ML-DFT (r2SCAN) gives a Ti3Os gate electrode on HfO2 (remark: a learned potential made the glass) an ideal work of separation with unrelaxed surfaces of 3.79 J m⁻². ML-r²SCAN+U and HSE06 gives Ge3TeO6 (P6_3/mmc) an electronic dielectric constant of 3.57. ML-hybrid DFT (HSE06) gives Na10Be4Ge4O17 (P-43m) an estimated bandgap energy of 5.21 eV. an ML model of a learned potential predicts that amorphous Ge21Ga7Se42S30 has a mass per unit volume of 3.46 g/cm³. ML-DFT (r2SCAN) gives MoW on amorphous ZrO2 (remark: a learned potential made the glass; this method failed a lab check) an effective work function (EWF) of 4.02 eV. ML-r²SCAN with HSE06 band edges predicts that a magnesium-on-aluminum substitution (MgAl) in AlNbO4 (C2/m) (remark: further charges may be stable) has a (0/−) CTL above the VBM of 1.10 eV. ML-r²SCAN+U predicts that Li9Mg2U3Be4O18 (P422) has an estimated bandgap energy of 2.37 eV. ML-r²SCAN+rVV10 with HSE06 band edges gives monolayer ZrSe2 on Cu3Au(111) (remark: this method failed a lab check) a Schottky barrier to the conduction band of 0.23 eV. ML-r²SCAN+rVV10 gives a (011) slab of POC9 (P2_1/c) a surface energy γ of 0.79 J m⁻². ML-DFT (r2SCAN) gives amorphous Si0.44Sn0.43P0.13O2.06 (remark: a learned potential made the glass) an εs of 7.36. ML-DFT (PBEsol) predicts that Ti2Si (I4/mcm) has a formation energy per atom of -0.71 eV atom⁻¹. ML-DFT (r2SCAN) predicts that a-SiO2/WO_x/a-HfO2 (remark: a learned potential made the glass; this method failed a lab check; the HfO2 is largely crystalline) has a ΔVth of -0.222 V. ML-DFT (r2SCAN) gives Ca4YGe5Pb2N11 (P3) (remark: without LO-TO splitting) a highest phonon wavenumber at q = 0 (without LO–TO splitting) of 808 cm⁻¹. ML-r²SCAN with HSE06 band edges gives 4H-SiC(0001) covered by Nb2Se (remark: this method failed a lab check) a Schottky barrier to the conduction band of 0.79 eV. ML-DFT (r2SCAN) gives SrGe on GaN(000-1) an interfacial energy σ of 1.18 J m⁻². ML-DFT (r2SCAN) gives a crystalline SrZrN2 gate electrode on ZrO2 (remark: a learned potential made the glass) an ideal work of separation with unrelaxed surfaces of 2.44 J m⁻².